Predictions of a model fitted to DFT for possibly hypothetical materials (not calculations)

Si₀.₇₈₁₂₅Ge₀.₁₂₅Sn₀.₀₉₃₇₅/Si₁₋ₓGeₓ (x = 0.8125) heterojunction grown on Ge₀.₉₆₈₇₅Sn₀.₀₃₁₂₅(001) by ML-HSE06 + SOC (remark: this method failed a lab check) → conduction band offset ΔEc (positive if lower in the first layer) 0.4 eV
LaOF(101)/tetragonal HfO₂(001) by ML-r2SCAN+rVV10 with HSE06 band edges → valence band offset ΔEv (positive if lower in the substrate) 0.9 eV